Machine-learning estimates, not calculations

film of dysprosium dihydride (111) on vanadium(111) by ML-predicted r2SCAN+rVV10 => interfacial work of separation 2.56 J/m^2
interface between tantalum(110) and titanium monosilicide (210) (FeB type) by ML-predicted r2SCAN+rVV10 (remark: this method has passed no lab check, and failed one on pairs that react) => interfacial work of separation 4 J/m^2
film of praseodymium oxyiodide (001) on HgCdTe2(001) [zincblende (100)] by ML-predicted r2SCAN+rVV10 => interfacial work of separation 0.18 J/m^2
R-3m Ti8C5(01-12) on F-43m LiAlGe(110) by ML-predicted r2SCAN+rVV10 (remark: this method failed a lab check: work of separation) => interfacial work of separation 2.41 J/m^2
interface between cobalt(0001) and zirconium monosilicide (111) (FeB type) by ML-predicted r2SCAN+rVV10 (remark: this method has passed no lab check, and failed one on pairs that react) => interfacial work of separation 3.51 J/m^2
film of aluminum(111) on ruthenium diboride (001) by ML-predicted r2SCAN+rVV10 => interfacial work of separation 4.29 J/m^2
film of tetragonal yttrium disilicide (103) on iron(110) by ML-predicted r2SCAN+rVV10 => interfacial work of separation 3.47 J/m^2
film of SrTl(111) on Zr3Al3C5(0001) by ML-predicted r2SCAN+rVV10 => interfacial work of separation 1.69 J/m^2
film of TiRe(111) on Ti3AlC(111) by ML-predicted r2SCAN+rVV10 => interfacial work of separation 5.07 J/m^2
R-3m CuAlO2(01-12) on F-43m AlP(110) by ML-predicted r2SCAN+rVV10 => interfacial work of separation 0.73 J/m^2
film of HoRh(111) on neodymium monosulfide (100) by ML-predicted r2SCAN+rVV10 => interfacial work of separation 1.98 J/m^2
C2/m CuAl(11-2) on Pm-3m Ni3Si(110) by ML-predicted r2SCAN+rVV10 => interfacial work of separation 4.47 J/m^2